Output of a DFT surrogate (not simulated directly)

We ran ML-r²SCAN on B5Mg2 (R-3m) and found that its C33 is 309 GPa.
We ran ML-r2SCAN+U on K2CdFeO4 (I-4, No. 82) and found that its C33 is 60 GPa.